A fitted model's guesses for possibly hypothetical materials.

With ML-r2SCAN meta-GGA, we obtain for orthorhombic Au6Ru3SnNi9Cu7 (space group I222) a formation enthalpy of 0.06 eV per atom.
Calculations on BaYBi (space group I4/mmm) with ML-r2SCAN meta-GGA yield a formation enthalpy of -0.88 eV per atom.
With ML-r2SCAN+rVV10, we obtain for orthorhombic Zn2SrSb2 (space group Pnma) a formation enthalpy of -0.58 eV per atom.
With ML-r2SCAN meta-GGA, we obtain for CaAuInAl (space group Cmc21) a formation enthalpy of -0.63 eV per atom.
Calculations on orthorhombic Bi2SrSe3O (space group Fdd2) with ML-HSE06 hybrid DFT yield a formation enthalpy of -1.11 eV per atom.
With ML-r2SCAN meta-GGA, we obtain for tetragonal Sc2ZrLa2SrAs4 (space group P4/mbm) a formation enthalpy of -1.27 eV per atom.
With ML-r2SCAN meta-GGA, we obtain for trigonal Ti20Pt3Ba24SiO72 (space group P3m1) a formation enthalpy of -3.20 eV per atom.
Calculations on monoclinic Sc6CSe2 (space group P21/c) with ML-r2SCAN meta-GGA yield a formation enthalpy of -0.99 eV per atom.
Calculations on tetragonal MgTl3Cl5 (space group I4/mcm) with ML-r2SCAN+rVV10 yield a formation enthalpy of -1.53 eV per atom.
With ML-r2SCAN meta-GGA, we obtain for cubic Pt4InV4Ti4Zr3 (space group F-43m) a formation enthalpy of -0.66 eV per atom.
Calculations on hexagonal RuTa3Zr2 (space group P63/mmc) with ML-r2SCAN meta-GGA yield a formation enthalpy of -0.25 eV per atom.
With ML-r2SCAN meta-GGA, we obtain for triclinic Ru2Cu3Mg9O16 (space group P-1) a formation enthalpy of -2.13 eV per atom.
With ML-r2SCAN+rVV10, we obtain for triclinic C10H26O6P2Sr (space group P-1) a formation enthalpy of -0.61 eV per atom.
Calculations on cubic FeVLiGe (space group F-43m) with ML-r2SCAN meta-GGA yield a formation enthalpy of -0.13 eV per atom.
Calculations on orthorhombic Ni2Gd2O5 (space group Cmc21) with ML-r2SCAN+U yield a formation enthalpy of -2.54 eV per atom.
Calculations on H26C32NClO8 (space group P3m1) with ML-r2SCAN+rVV10 yield a formation enthalpy of -0.21 eV per atom.